Machine-learning estimates for materials that may not exist.

ML-r2SCAN+U run on trigonal TcPaFeO6 (P-31c), (2-1-12)-oriented surface, from the bulk band edges finished: ionization energy = 5.71 eV